The following values are all machine-learning estimates of the named functional's results, rather than calculations or measurements. Some random noise has been added.

System: Te occupying one Si site located at the SiGe(110)/V3Si (A15) boundary (remark: an idealized interface); functional: surrogate r2SCAN; segregation energy per dopant atom: -2.31 eV.
The predicted binding energy (energy released when two neutral defects form a neutral pair) for Nb at an interstitial site as a nearest neighbour of the Al_Ge substitutional defect in SiGe (F-43m), using surrogate HSE06, is about 1.3 eV.
Evaluating the best-site segregation energy (interface minus semiconductor interior) for interstitial N at the junction of Os and Si(110) (remark: an idealized interface) with surrogate r2SCAN gives -2.0 eV.
The table lists the surrogate HSE06 binding energy (separated minus paired, all defects neutral) for the nearest-neighbour configuration of a single Al interstitial and the Ru interstitial in monoclinic ZrO2 as 0.07 eV.
Method: surrogate r2SCAN+rVV10; property: relaxed work of separation (impurity left on the energetically preferred surface); structure: In(101) bonded to Sr-ended cubic perovskite-type SrMoO3(001) with a sheet density of 3.8e14 Al atoms per cm² in between (remark: this method has passed no lab check, and failed one on pairs that react); value: about 1.1 J/m2.
In surrogate HSE06, the defect binding energy (pair and separate parts all uncharged, positive means bound) associated with the As_Si substitutional defect next to one Re atom in place of a host Si atom in SiGe, ordered as zinc blende (the real alloy is random) is 1.4 eV.
For the relaxed separation work for Co(0001) deposited over C at a coverage of 0.42 ML on molybdenum disilicide-type WSi2(001) (remark: not checked against measurements), the surrogate r2SCAN value is 3.42 J/m2.
If you need the binding energy for the 1NN complex of Pd at an interstitial site with a single Na interstitial in Si (remark: all defects neutral), surrogate HSE06 gives 0.9 eV.
The table lists the surrogate HSE06 association energy (energy released on pairing, with all species neutral) for an empty N lattice site and the Sc-on-B substitution in adjacent positions in the bulk hexagonal BN lattice as 2.9 eV.
The table lists the surrogate HSE06 neutral complex binding energy for the nearest-neighbour pair of an extra vanadium atom between lattice sites and S on the Si sublattice in Si as 0.9 eV.
According to surrogate HSE06, the neutral-pair binding energy (positive when the pair is more stable than its separate neutral parts) for a complex of one N atom in an interstitial position and Co at a site normally held by Ge at nearest-neighbour separation in SiGe, ordered as zinc blende (the real alloy is random) equals 1.2 eV.
